BiCrS3 [P21/m] by ML-r2SCAN+rVV10 (remark: without LO-TO splitting) -> top optical phonon 353 cm⁻¹